Estimates, from a fitted model

Columns: ML-estimated Debye θ [K]; ML-estimated bulk modulus [GPa]; ML-estimated Young's modulus [gigapascals]
AgCaZn2F7 330, 74, 67
C<sub>2</sub>Co<sub>2</sub>N<sub>3</sub>Nd<sub>3</sub> 360, 150, 178
tetragonal Ag<sub>3</sub>S<sub>4</sub>Sb (space group No. 121) 180, 44, 33.4
BaMg<sub>2</sub>OS<sub>2</sub> 360, 66, 97
KPb<sub>3</sub> 110, 25, 26.0
C<sub>6</sub>RhSr<sub>3</sub>Zn 320, 65, 83
Mg2.1Hg0.9Sb0.995Bi0.995Te0.01 160, 43, 39.1
Zr<sub>2</sub>Ni<sub>0.2</sub>Fe<sub>0.8</sub> 250, 110, 75
hexagonal YGa<sub>1.86</sub>Al<sub>0.14</sub> (space group No. 191) 340, 75, 134
IKNaNiO<sub>4</sub>P 290, 37, 48.7
Fe<sub>2</sub>MnNd<sub>2</sub>O<sub>8</sub> 470, 170, 193
Ce5AsPb3 170, 55, 71
HfPt2Si2 (space group Cc) 260, 200, 157
Co<sub>2</sub>Er<sub>7</sub>Te<sub>2</sub> 200, 62, 82
BaCs<sub>2</sub>MgO<sub>8</sub>V<sub>2</sub> 310, 50, 70
CoSi<sub>2</sub>Sr 400, 80, 135